Machine-learning estimates, not calculations

[estimated HSE06] bixbyite Sc2O3, Fe at a site normally held by Sc in the first coordination shell of interstitial N (remark: shallow levels aren't counted): energy of the +1/0 transition below the conduction band bottom = 3.28 eV